amorphous Al48Si44Ta8 oxide by ML-r2SCAN+rVV10 (remark: a learned potential made the glass) → E-modulus 92 GPa
amorphous Hf54Y23W23 oxynitride with 20% N by ML-r2SCAN+rVV10 (remark: a learned potential made the glass) → E-modulus 121 GPa
glassy Al2O3–SiO2–B2O3 (36.7 mol% Al2O3, 43.8 mol% SiO2, 19.5 mol% B2O3) by ML-r2SCAN+rVV10 (remark: a learned potential made the glass) → E-modulus 80 GPa
glassy Al0.48Sc0.31Mg0.21O1.01N0.25 by ML-r2SCAN+rVV10 (remark: a learned potential made the glass) → E-modulus 144 GPa
glassy B2O3-Li2O (molar ratio 91:9) by ML-r2SCAN+rVV10 (remark: a learned potential made the glass) → E-modulus 38.7 GPa
glassy Nb2O5–TeO2 (41.8 mol% Nb2O5, 58.2 mol% TeO2) by ML-r2SCAN+rVV10 (remark: a learned potential made the glass) → E-modulus 59 GPa
glassy C87Ta13 by ML-DFT (r2SCAN) (remark: a learned potential made the glass; the modulus is about 15% above a fully relaxed glass's) → E-modulus 203 GPa
amorphous Ni49W51 by ML-DFT (r2SCAN) (remark: a learned potential made the glass; the modulus is about 15% above a fully relaxed glass's) → E-modulus 187 GPa
glassy P48Si31Se21 by ML-r2SCAN+rVV10 (remark: a learned potential made the glass) → E-modulus 36.0 GPa
glassy SnO2–Al2O3–In2O3 (71 mol% SnO2, 25.8 mol% Al2O3, 3.2 mol% In2O3) by ML-r2SCAN+rVV10 (remark: a learned potential made the glass) → E-modulus 145 GPa
non-crystalline Fe67P33 by ML-DFT (r2SCAN) (remark: a learned potential made the glass; the modulus is about 15% above a fully relaxed glass's) → E-modulus 156 GPa
amorphous Nb57Y37Al6 oxide by ML-r2SCAN+rVV10 (remark: a learned potential made the glass) → E-modulus 93 GPa
glassy Te64Sn24As12 by ML-r2SCAN+rVV10 (remark: a learned potential made the glass) → E-modulus 22.6 GPa
glassy Al62Se38 by ML-r2SCAN+rVV10 (remark: a learned potential made the glass) → E-modulus 59 GPa
glassy SiO2–Al2O3–CaO (51.2 mol% SiO2, 19 mol% Al2O3, 29.8 mol% CaO) by ML-r2SCAN+rVV10 (remark: a learned potential made the glass) → E-modulus 80 GPa
amorphous Hf72Co18Nb10 oxide by ML-r2SCAN+rVV10 (remark: a learned potential made the glass) → E-modulus 136 GPa
non-crystalline Ni58P33Ta9 by ML-DFT (r2SCAN) (remark: a learned potential made the glass; the modulus is about 15% above a fully relaxed glass's) → E-modulus 135 GPa
non-crystalline Zn64C36 (2.229 g/cm3) by ML-r2SCAN+rVV10 (remark: a learned potential made the glass) → E-modulus 116 GPa
amorphous As34Ga30S29Te7 by ML-r2SCAN+rVV10 (remark: a learned potential made the glass) → E-modulus 40.8 GPa
glassy N48Si52 (2.738 g/cm3) by ML-r2SCAN+rVV10 (remark: a learned potential made the glass) → E-modulus 207 GPa
amorphous Si45Al37Ca18 oxynitride with 22% N by ML-r2SCAN+rVV10 (remark: a learned potential made the glass) → E-modulus 114 GPa
glassy HfO2-Lu2O3 (molar ratio 87:13) by ML-r2SCAN+rVV10 (remark: a learned potential made the glass) → E-modulus 143 GPa
glassy TiO2-HfO2-ZrO2 (molar ratio 43:31:26) by ML-r2SCAN+rVV10 (remark: a learned potential made the glass) → E-modulus 135 GPa
glassy Si0.84Ta0.16O1.51N0.38 by ML-r2SCAN+rVV10 (remark: a learned potential made the glass) → E-modulus 93 GPa